Output of a DFT surrogate for possibly hypothetical materials (not simulated directly)

According to ML-r²SCAN, melt-quenched amorphous ZrO2–BaO–TiO2 (82 mol% ZrO2, 13 mol% BaO, 5 mol% TiO2) (remark: a learned potential made the glass) has an ε(0) of 21.6.